Within ML-r²SCAN+U+rVV10, Tl₂CdBr₄ (space group P2, no. 3) is found to have a me* of 0.72 m0.
NaSb (space group P2₁/c, no. 14) was studied in ML-r²SCAN, where its me* equals 0.36 m0.
Within ML-r²SCAN+U, Na₂CuSi₂Ge₂O₁₀ (space group P1̄, no. 2) is found to have a me* of 21.3 m0.
Within ML-r²SCAN+rVV10, TlAuCl₄ (space group C2/c, no. 15) is found to have a me* of 2.11 m0.
Within ML-r²SCAN+U, BaSrMn₂O₅ (space group P4/mmm, no. 123) is found to have a me* of 1.02 m0.
Cd₂TeI₃ (space group P2₁/c, no. 14) was studied in ML-r²SCAN, where its me* equals 0.89 m0.
Within ML-r²SCAN, Sr2PO3N (space group Pnma) is found to have a me* of 0.53 m0.
Within ML-r²SCAN, BaGaSi₉Ir (space group P3₂21, no. 154) is found to have a me* of 0.39 m0.
Within ML-r²SCAN+rVV10, K₈HBr₄Cl₃ (space group R3̄m, no. 166) is found to have a me* of 0.69 m0.
AtF (space group Cmcm, no. 63) was studied in ML-r²SCAN+rVV10, where its me* equals 0.60 m0.
Within ML-r²SCAN+rVV10, CdBrCl₂ (space group P1̄, no. 2) is found to have a me* of 1.51 m0.
Within ML-r²SCAN, TbOBr (space group P4/nmm, no. 129) is found to have a me* of 0.84 m0.
Within ML-r²SCAN, Mg₃Mo₂O₈(OH)₂ (space group P2₁/c, no. 14) is found to have a me* of 10.0 m0.
HgOsCl6 (space group R3) was studied in ML-r²SCAN+rVV10, where its me* equals 8.6 m0.
Within ML-r²SCAN, Co₄SnSe₈ (space group F4̄3m, no. 216) is found to have a me* of 0.35 m0.
Within ML-r²SCAN+rVV10, C5H4RuF3Sb2O3Te (space group C2/c) is found to have a me* of 6.5 m0.